YInAg2Po4 in I-42d, (110) surface, from the bulk band edges; ML-r²SCAN+rVV10; ionization energy: 4.99 eV
monoclinic Ba$_{2}$SiTe$_{2}$Se$_{2}$ (10$\bar{1}$) surface in P2$_{1}$/m, #11, from the bulk band edges; ML-r²SCAN+rVV10; ionization energy: 4.21 eV
tetragonal BaNaSF (100) surface in P4/nmm, #129, from the bulk band edges; ML-DFT-HSE06; ionization energy: 4.98 eV
triclinic Sn(NH$_{3}$)IF (010) surface in P1, #1, from the bulk band edges; ML-DFT-r2SCAN; ionization energy: 5.36 eV